# Properties predicted by machine learning for real and hypothetical materials (not calculations)

Ni2Si on AlGaN2(000-1) by ML-r2SCAN → interface energy 2.22 J/m²
bilayer HNi by ML-r²SCAN+rVV10 (remark: this method failed a lab check) → work of separation 0.471 J/m²